Estimates for ideal, clean interfaces

I4/mcm CoSn2(101) on I-42d CuGaS2(110) by ML-r2SCAN+rVV10 (remark: this method failed a lab check: work of separation) -> work of separation 0.93 J/m²
orthorhombic In4Te3(010) on top of antiperovskite Na3OCl(100) by ML-r2SCAN+rVV10 -> work of separation 0.45 J/m²
MgB-terminated MgB2(10−14)/Ir(001) interface by ML-r2SCAN+rVV10 (remark: this method has passed no lab check, and failed one on pairs that react) -> work of separation 4.24 J/m²
tetragonal BaWO4(001) on top of PbFCl-type NdSF(001) by ML-r2SCAN+rVV10 -> work of separation 0.99 J/m²